Machine-learning estimates, not calculations

Calculations on PtAl(100) (P213) deposited on Ag2BaSnS4(001) (I222) with ML-predicted r2SCAN+rVV10 (remark: this method failed a lab check: work of separation) yield an ideal work of separation (W_sep) of 1.2 J/m2.
Calculations on P6/mmm YB2(10-11) on P4/mbm KAlF4(001) with ML-predicted r2SCAN+rVV10 (remark: this method failed a lab check: work of separation) yield an ideal work of separation (W_sep) of 0.3 J/m2.
With ML-predicted r2SCAN+rVV10, we obtain for Cmcm NiB(010) on Cmcm V2B3(111) an ideal work of separation (W_sep) of 3.5 J/m2.
With ML-predicted r2SCAN+rVV10, we obtain for NbSe2(0001) (P63/mmc) deposited on B6P(01-12) (R-3m) (remark: this method failed a lab check: work of separation) an ideal work of separation (W_sep) of 1.4 J/m2.
With ML-predicted r2SCAN+rVV10, we obtain for P6/mmm VB2(10-12) on I4/mcm Ta2Ni(110) an ideal work of separation (W_sep) of 5.1 J/m2.
With ML-predicted r2SCAN+rVV10, we obtain for Fm-3m Mg2Si(110) on F-43m AlSb(110) an ideal work of separation (W_sep) of 1.7 J/m2.
Calculations on P42/mnm MgTa2O6(100) on Fm-3m KBr(100) with ML-predicted r2SCAN+rVV10 yield an ideal work of separation (W_sep) of 0.5 J/m2.
Calculations on Ti2Se(010) (Pnnm) deposited on Rh(111) (Fm-3m) with ML-predicted r2SCAN+rVV10 yield an ideal work of separation (W_sep) of 4.4 J/m2.